Machine-learning estimates, not calculations

Q: What does surrogate r2SCAN+rVV10 give for tetragonal TiAl3(001)/trigonal SnSe2(0001) (remark: this method failed a lab check: work of separation)?
A: The work of separation is 2.7 J/m².

Q: What does surrogate r2SCAN+rVV10 give for tetragonal LuPO4(100)/α-SrUO4(01-12)?
A: The work of separation is 0.88 J/m².